triberyllium dinitride (space group R3m, rhombohedral); ML-r2SCAN; low-frequency dielectric constant 11
NaScCe₁₅O₃₂ (space group Pmm2, orthorhombic); ML-B3LYP; low-frequency dielectric constant 30
Al4In6Sb5P5 (space group P-4m2); ML-r2SCAN and r2SCAN+rVV10; low-frequency dielectric constant 13
CsSbO₃ (space group Pc, monoclinic); ML-r2SCAN; low-frequency dielectric constant 9